Approximate values from a learned model for known or invented materials (not simulated directly).

When MoSSe monolayer (S side down) contacted by Au(110) is calculated with ML-r²SCAN+rVV10 with HSE06 band edges (remark: this method failed a lab check), the n-type SBH is 0.38 eV.
We ran ML-r2SCAN on a neutral nickel vacancy defect in Zr6NiAl (P4mm) (Ni-rich) and found that its ΔEf is 1.51 eV.
We ran ML-PBEsol on SrHfBeC2 (P-3m1) and found that its bulk modulus is 131 GPa.
We ran ML-HSE06 on a sulfur vacancy defect in ordered Ge0.5Si0.5S2 (I-4) (remark: further charges may be stable) and found that its (0/-1) defect level above the top of the valence band is 2.79 eV.
When indium at the cadmium position in Mg2CdZnSe4 (I-42m) (in the growth that favours it most) is calculated with ML-r²SCAN+rVV10 with HSE06 band edges (remark: further charges may be stable), the formation energy for EF in the middle of the band gap is -0.21 eV.
We ran ML-r²SCAN with HSE06 band edges on an YGe/InAs(001) Schottky junction (remark: this method failed a lab check) and found that its n-type SBH is -0.61 eV.
We ran ML-r²SCAN+rVV10 on Pd3B(010) (Pnma) grown on GaP(100) (F-43m) (remark: this method failed a lab check) and found that its work of separation (WoS) is 2.58 J/m².
We ran ML-HSE06 on KMnI3 (P6_3/mmc) and found that its high-frequency dielectric constant is 3.79.
We ran ML-HSE06 on Na9Al2GaN6 (Pmm2) and found that its high-frequency dielectric constant is 4.04.
When a Si1−xGex (x = 0.125)/ZnxMg1−xS (x = 0.0625) heterostructure, (001) orientation, at the in-plane lattice constant of GaAs0.75Sb0.25 is calculated with ML-HSE06 + spin-orbit coupling (remark: this method failed a lab check), the valence-band offset (Si0.875Ge0.125 minus Zn0.0625Mg0.9375S) is 2.21 eV.
We ran ML-r2SCAN on a largely disordered TaPt gate on HfO2 (remark: a learned potential made the glass) and found that its work of adhesion Wad for rigid separation is 3.66 J/m².
When an AlAs1−xPx (x = 0.3125)/InxAl1−xAs (x = 0.625) heterostructure, (001) orientation, at the in-plane lattice constant of GaAs is calculated with ML-HSE06 + spin-orbit coupling (remark: this method failed a lab check), the conduction-band offset (In0.625Al0.375As minus AlAs0.6875P0.3125) is -0.04 eV.